## In(101) on HfGeO4(001) (scheelite structure)
ML-r2SCAN+rVV10 with HSE06 band edges results
n-type SBH: 1.41 eV

## Fe₅₇B₃₈La₅ metallic glass
ML-DFT (r2SCAN) results
remark: a learned potential made the glass; the modulus is about 15% above a fully relaxed glass's
E-modulus: 179 GPa

## SnI₂ homobilayer
ML-r2SCAN+rVV10 results
remark: this method failed a lab check
W_sep: 0.186 J/m²

## P₅Zn₃ (Cmmm)
ML-DFT (r2SCAN) results
plasma energy: 4.13 eV

## Cu₄Fe₃Ni₂Sc₆Zn₅ (R3m)
ML-DFT (r2SCAN) results
estimated band gap: 0.00 eV

## Zr₂Si/AlP(110) interface
ML-DFT (r2SCAN) results
interface energy E_int: 0.69 J/m²

## RhSr₃ (C2/m)
ML-DFT (r2SCAN) results
resistivity ρ at 300 K: 22.6 uOhm cm

## chalcopyrite MgSb₂Sn, In on the Sn site (InSn)
ML-hybrid DFT (HSE06) results
remark: further charges may be stable
charge-state transition level (0/-) referenced to the VBM: 0.01 eV

## Li₂Mn₃S₄TeZn (P1̄), evaluated at temperature T = 300 K
ML-DFT (r2SCAN) results
κ_lat without phonon-isotope scattering: 3.17 W m-1 K-1

## Cu₃O₁₂P₃Sc (Fmm2)
ML-DFT (r2SCAN) results
static relative permittivity: 9.8

## MgMnO₂(011̄1) surface (P3m1)
ML-r2SCAN+U results
IP: 4.02 eV

## amorphous 82.4MgO–15.3Al₂O₃–2.4La₂O₃ (mol%)
ML-r2SCAN+rVV10 results
remark: a learned potential made the glass
E-modulus: 125 GPa

## amorphous Co68P32 oxide
ML-r2SCAN with HSE06's shift results
remark: a learned potential made the glass; this method failed a lab check
estimated E_Tauc: 4.02 eV

## P42/nmc Nb4O5(201) on P63/mmc SrAgP(0001)
ML-r2SCAN+rVV10 results
remark: this method failed a lab check
ideal work of separation: 1.25 J/m²

## AsHf₄(0 2 1) surface (Cmmm)
ML-DFT (r2SCAN) results
work function Φ: 3.85 eV

## Er2ScSb5O12 (P63mc)
ML-DFT (r2SCAN) results
bulk modulus B_0: 60 GPa